Estimated by a model fitted to DFT

According to ML-estimated r²SCAN+rVV10, tetragonal Ag₂BaGeS₄(100) deposited on cubic Ge(111) has a W_sep of 1.17 J m-2.
According to ML-estimated r²SCAN+rVV10, cubic Ir(111) deposited on tetragonal YSi₂(001) has a W_sep of 4.48 J m-2.
According to ML-estimated r²SCAN+rVV10, CrB-type NiB(110) deposited on L12 Ni₃Si(110) has a W_sep of 5 J m-2.
At the ML-estimated r²SCAN+rVV10 level, orthorhombic Ag₃Sn(001) deposited on trigonal SnSe₂(0001) (remark: this method failed a lab check: work of separation) shows a W_sep of 0.52 J m-2.
According to ML-estimated r²SCAN+rVV10, fcc Pt(110) deposited on cubic HoTe(100) has a W_sep of 3.22 J m-2.
At the ML-estimated r²SCAN+rVV10 level, orthorhombic BaCeO₃(010) deposited on cubic K₂O(110) shows a W_sep of 1.27 J m-2.
At the ML-estimated r²SCAN+rVV10 level, the Pd(111)/baddeleyite-type ZrO₂(001) interface (remark: this method failed a lab check: a work of adhesion's change between two substrates) shows a W_sep of 1.37 J m-2.
According to ML-estimated r²SCAN+rVV10, cubic ZrRh₃(110) deposited on orthorhombic ScGe(010) has a W_sep of 4.2 J m-2.
According to ML-estimated r²SCAN+rVV10, D0a TaNi₃(100) deposited on orthorhombic Cu₃Ge(100) has a W_sep of 4.02 J m-2.
At the ML-estimated r²SCAN+rVV10 level, C40 TaGe₂(101̄0) deposited on cubic VH₂(111) shows a W_sep of 2.26 J m-2.
At the ML-estimated r²SCAN+rVV10 level, fluorite-type NiSi₂(111) deposited on orthorhombic ThS₂(001) (remark: this method failed a lab check: work of separation) shows a W_sep of 1.05 J m-2.
At the ML-estimated r²SCAN+rVV10 level, cubic LuMg(111) deposited on β-Ta₂N(0001) shows a W_sep of 3.79 J m-2.